Within ML-r²SCAN, SiO2/HfO2 (amorphous, oxide dipole layer with Mo/Te = 75/25) (remark: a learned potential made the glass; this method failed a lab check; the HfO2 is largely crystalline) is found to have a Vt shift of -0.49 V.